These calculated values have been blurred a little, so none is exact

Task: estimate the approximate HSE06 result for the C_N-P_Si complex in β-Si3N4.
Answer: ε(0/-2) measured down from the conduction band edge 1.25 eV

Task: estimate the approximate HSE06 result for a complex of Ca in place of one Al atom and Si on the Al site in α-Al2O3.
Answer: transition level below conduction band (+1/0) 7.63 eV

Task: estimate the approximate HSE06 result for substitutional chlorine on the oxygen sublattice next to a nitrogen atom occupying an oxygen site in m-ZrO2 (remark: the host may rearrange around Cl_O–N_O(+2)).
Answer: ε(+2/0) measured down from the conduction band edge 3.59 eV

Task: estimate the approximate HSE06 result for the Al_Hf-Nb_Hf pair in monoclinic HfO2 in P21/c.
Answer: ε(+1/0) measured down from the conduction band edge 5.21 eV

Task: estimate the approximate HSE06 result for the Ti_Hf substitutional defect adjacent to the Sr-on-Hf substitution in Hf0.5Zr0.5O2 in hafnia's polar orthorhombic form, with Hf and Zr in alternate (001) planes.
Answer: E_C − ε(-3/-4) 0.37 eV

Q: What does approximate HSE06 give for lithium replacing a zinc atom next to zinc in place of one gallium atom in crystalline InGaZnO4, with Ga and Zn ordered in rows?
A: The transition level below conduction band (+1/0) is 2.56 eV.

Task: estimate the approximate HSE06 result for Te at a site normally held by Si adjacent to Zn at a site normally held by Si in diamond cubic Si.
Answer: CBM-referenced depth of ε(+1/0) 1.31 eV

Q: What does approximate HSE06 give for In at a site normally held by Zn next to a single Cl atom replacing Se in zinc-blende ZnSe?
A: The transition level below conduction band (+2/0) is 0.18 eV.

Task: estimate the approximate HSE06 result for the P_Si substitutional defect and the Mg-on-Si substitution on neighbouring sites in 4H-SiC.
Answer: 0/-1 thermodynamic level below the CBM 2.41 eV

Q: What does approximate HSE06 give for As on Ga's site next to Mg on Ga's site in zinc-blende GaAs?
A: The depth of the +1/0 level below the CBM is 0.04 eV.

Q: What does approximate HSE06 give for an extra, interstitial H atom paired with a H atom at an interstitial site in hexagonal La2O3?
A: The energy of the +2/0 transition below the conduction band bottom is 2.07 eV.

Task: estimate the approximate HSE06 result for F on S's site next to a vacancy of Mo in 2H-MoS2 in P63/mmc.
Answer: distance of the -1/-2 level below the conduction band 0.13 eV

Task: estimate the approximate HSE06 result for a complex of the C-on-P substitution and one Zn atom in place of a host In atom at nearest-neighbour separation in zinc-blende InP (remark: C_P–Zn_In(+2) can rearrange into a lower defect; the host may rearrange around C_P–Zn_In(+2)).
Answer: E_C − ε(+2/-1) 1.09 eV

Q: What does approximate HSE06 give for the N_O-W_In complex in bixbyite In2O3 in Ia-3 (remark: the host may rearrange around N_O–W_In(+5); N_O–W_In(+5) may not be converged)?
A: The energy of the +5/+4 transition below the conduction band bottom is 2.09 eV.